Formula	Symmetry	Theory	Result
CaAuIn	Pnma	ML-r2SCAN+rVV10	modulus of elasticity in shear 25.2 GPa
Hf₁₂Ti₉Zn₃Sb₄As₁₂	P1̄	ML-r2SCAN, quasi-harmonic to first order	r²SCAN orientation-averaged coefficient of linear thermal expansion at 300 K 9.7 ppm/K